Estimated by a model fitted to DFT

Within ML-estimated HSE06, the Mo_Ca-V_F pair in CaF2 [Fm-3m] is found to have a binding energy (positive if they attract) (Mo_Ca(-1) + v_F(-1) → Mo_Ca–v_F(-2)) of 1.25 eV.

The 1NN complex of Y at a site normally held by Si with Ga substituting for Si in α-quartz SiO2 [P3221] was studied in estimated HSE06, where its binding energy (positive if they attract) (Fermi level at mid-gap) equals -1.15 eV.

A vacant O site paired with interstitial Fe at nearest-neighbour distance in monoclinic ZrO2 was studied in ML-predicted HSE06, where its binding energy (positive if they attract) (v_O(-1) + Fe_i(-1) → v_O–Fe_i(-2)) equals 1.16 eV.

Be at a site normally held by Ga with N at a site normally held by O as its nearest neighbour in crystalline InGaZnO4, with Ga and Zn ordered in rows was studied in estimated HSE06, where its binding energy at E_F = the conduction band's bottom equals -0.81 eV.